Estimated by a model fitted to DFT

When the Pm-3m NbRh3(100)/Cmcm NiB(111) interface is calculated with ML-predicted r2SCAN+rVV10, the ideal work of separation is 4.69 J m⁻².
When P4/mbm Mo3B2(201) on I4/mmm Bi2O2Se(103) is calculated with ML-predicted r2SCAN+rVV10 (remark: this method failed a lab check: work of separation), the ideal work of separation is 1.94 J m⁻².
When the P63/mmc PtSn(10-10)/P63/mmc MoS2(0001) interface is calculated with ML-predicted r2SCAN+rVV10 (remark: this method failed a lab check: work of separation), the ideal work of separation is 0.49 J m⁻².
We ran ML-predicted r2SCAN+rVV10 on the P-3m1 Sb2Te(0001)/P63/mmc AlTi4N3(0001) interface and found that its ideal work of separation is 2.57 J m⁻².
We ran ML-predicted r2SCAN+rVV10 on the Pm-3m ThRh3(100)/Fm-3m RbI(110) interface (remark: this method failed a lab check: work of separation) and found that its ideal work of separation is 0.91 J m⁻².
When P42/mnm RuO2(110) on Fm-3m NbC(100) is calculated with ML-predicted r2SCAN+rVV10, the ideal work of separation is 2.13 J m⁻².
We ran ML-predicted r2SCAN+rVV10 on the I4/mmm Mn3Ga(001)/Cmce CoGe2(111) interface and found that its ideal work of separation is 3.31 J m⁻².
When the R3m InSe(0001)/Ibam Ba2ZnSb2(110) interface is calculated with ML-predicted r2SCAN+rVV10, the ideal work of separation is 0.33 J m⁻².
When Fd-3m ZrMo2(111) on P63/mmc Ti2GaC(0001) is calculated with ML-predicted r2SCAN+rVV10, the ideal work of separation is 5.4 J m⁻².
We ran ML-predicted r2SCAN+rVV10 on P63mc CdBr2(0001) [4H polytype] on Pnma AlO2H(100) and found that its ideal work of separation is 0.2 J m⁻².
When the P21/m HfTe3(001)/Pnma ScAlO3(100) interface is calculated with ML-predicted r2SCAN+rVV10 (remark: this method failed a lab check: work of separation), the ideal work of separation is 0.41 J m⁻².
When Pnnm CuSe2(010) on P4/mmm PdHg(101) is calculated with ML-predicted r2SCAN+rVV10, the ideal work of separation is 1.15 J m⁻².